These calculated values have been blurred a little, so none is exact

{"formula": "HfO2", "sg": "Pca21", "case": "Al on Hf's site next to Zr on Hf's site", "xc": "approximate HSE06 hybrid DFT", "(0/-) thermodynamic transition level below the conduction band edge [eV]": 5.09}